Q: What does ML-r2SCAN give for Al<sub>21</sub>Pd<sub>7</sub>Ta<sub>14</sub>TiY<sub>21</sub>Zn (space group P4/mmm)?
A: The bulk modulus is 97 GPa.

Task: estimate the ML-r2SCAN result for O<sub>7</sub>Se<sub>2</sub>Tl<sub>2</sub> (space group P1).
Answer: bulk modulus 19 GPa

Q: What does ML-PBEsol give for FNaO<sub>4</sub>Sr<sub>4</sub> (space group I4/m)?
A: The bulk modulus is 76 GPa.

Q: What does ML-r²SCAN+U give for MgMn<sub>2</sub>O<sub>10</sub>P<sub>2</sub> (space group Fddd)?
A: The bulk modulus is 154 GPa.